Surrogate-model predictions

According to ML-r2SCAN+rVV10, the AgInSe2(101)/ZnPtF6(01-12) interface has an ideal work of separation (W_sep) of 0.4 J m⁻².

At the ML-r2SCAN+rVV10 level, I4/mcm Hf2Si(211) on P63/mmc Dy(0001) shows an ideal work of separation (W_sep) of 2.7 J m⁻².

According to ML-r2SCAN+rVV10, the Cu(100)/K3AuO(110) interface (remark: this method failed a lab check: work of separation) has an ideal work of separation (W_sep) of 0.6 J m⁻².

According to ML-r2SCAN+rVV10, Cmcm TaB(111) on Pnma LaYO3(110) (remark: this method failed a lab check: work of separation) has an ideal work of separation (W_sep) of 1.8 J m⁻².

According to ML-r2SCAN+rVV10, the interface between Ir(111) and Si-terminated CoSi(111) (remark: this method has passed no lab check, and failed one on pairs that react) has a separation work of 4.1 J m⁻².

According to ML-r2SCAN+rVV10, the Sc3InN(110)/TiRu(100) interface has an ideal work of separation (W_sep) of 3.2 J m⁻².

At the ML-r2SCAN+rVV10 level, the KInTe2(211)/RbSmO2(0001) interface shows an ideal work of separation (W_sep) of 0.4 J m⁻².

At the ML-r2SCAN+rVV10 level, the PdTe(10-10)/Ti9Se2(010) interface shows an ideal work of separation (W_sep) of 1.7 J m⁻².

According to ML-r2SCAN+rVV10, the interface between TiAl(101) and MgCO3(10−14) (remark: this method failed a lab check: a work of adhesion's change between two substrates) has a separation work of 0.7 J m⁻².

According to ML-r2SCAN+rVV10, the TmTl(111)/GaSb(111)B interface (remark: this method failed a lab check: work of separation) has an ideal work of separation (W_sep) of 2.1 J m⁻².